{"formula": "Mg2ZrSn2Se8", "sg": "P212121", "xc": "ML-r2SCAN+rVV10", "average lattice thermal conductivity κ_L at 300 K without isotope scattering (Boltzmann transport equation, r2SCAN) [W m⁻¹ K⁻¹]": 1.33}
{"formula": "Sr2Y2Cu2Te3SeS2", "sg": "P-1", "case": "at 300 K", "xc": "ML-r2SCAN+rVV10", "lattice thermal conductivity κ_pure of isotopically pure material [W m⁻¹ K⁻¹]": 1.62}
{"formula": "Cu4Sn3N2O16", "sg": "Cmm2", "case": "temperature: 300", "xc": "ML-r2SCAN+rVV10", "average lattice thermal conductivity κ_L at 300 K without isotope scattering (Boltzmann transport equation, r2SCAN) [W m⁻¹ K⁻¹]": 3.4}
{"formula": "KRb4LuGeS5", "sg": "P1", "case": "temperature: 300", "xc": "ML-r2SCAN+rVV10", "average lattice thermal conductivity κ_L at 300 K without isotope scattering (Boltzmann transport equation, r2SCAN) [W m⁻¹ K⁻¹]": 0.48}
{"formula": "Ca9Mn3Sb3O23", "sg": "P63/m", "case": "at 300 K", "xc": "ML-r²SCAN", "lattice thermal conductivity κ_pure of isotopically pure material [W m⁻¹ K⁻¹]": 1.99}
{"formula": "SrLaCuTeS2", "sg": "Cmcm", "case": "temperature: 300", "xc": "ML-r2SCAN+rVV10", "average lattice thermal conductivity κ_L at 300 K without isotope scattering (Boltzmann transport equation, r2SCAN) [W m⁻¹ K⁻¹]": 1.95}
{"formula": "ordered Ga1.5Al1.5O4", "sg": "P-1", "case": "at 300 K", "xc": "ML-r²SCAN", "lattice thermal conductivity κ_pure of isotopically pure material [W m⁻¹ K⁻¹]": 15.6}
{"formula": "Na6Sn2(BO3)4(SO4)", "sg": "P-1", "case": "at 300 K", "xc": "ML-r²SCAN", "lattice thermal conductivity κ_pure of isotopically pure material [W m⁻¹ K⁻¹]": 1.30}